Surrogate-model predictions

Crystal & Theory & Work of separation [J/m²] \\
\hline
TiW(110) [bcc (110)]/Er(10-11) stack & ML-predicted r2SCAN+rVV10 & 3.21 \\